{"compound": "Cu3 Ir1 O5", "space_group": "Im-3", "method": "ML-r²SCAN", "estimated band gap [eV]": 0.00}
{"compound": "Ca2 H3 Hf3 Lu3 O15 Sr4", "space_group": "P2221", "method": "ML-r²SCAN", "estimated band gap [eV]": 4.20}
{"compound": "ZrMoP2", "space_group": "Amm2", "method": "ML-r²SCAN", "estimated band gap [eV]": 0.00}
{"compound": "B1 La1 O5 Sn1", "space_group": "P31", "method": "ML-r²SCAN", "estimated band gap [eV]": 3.68}
{"compound": "Al2 Ca2 O7 Si1", "space_group": "Cc", "method": "ML-r²SCAN", "estimated band gap [eV]": 5.05}
{"compound": "Cu3 La4 Ni1", "space_group": "Pmm2", "method": "ML-r²SCAN", "estimated band gap [eV]": 0.00}
{"compound": "Ga1 Mn1 Pd2", "space_group": "Fm-3m", "method": "ML-r²SCAN", "estimated band gap [eV]": 0.00}
{"compound": "Ag1 In3 Pt6", "space_group": "I4/m", "method": "ML-r²SCAN", "estimated band gap [eV]": 0.00}